Surrogate-model predictions

At the estimated r2SCAN+rVV10 level, TbAs(100) [Fm-3m] on LaGa2(10-11) [P6/mmm] shows an interface separation energy of 1.33 J m-2.

According to estimated r2SCAN+rVV10, Os(0001) on ZrSi(210) (FeB structure) (remark: this method has passed no lab check, and failed one on pairs that react) has a work of interfacial separation per unit area of 3.94 J m-2.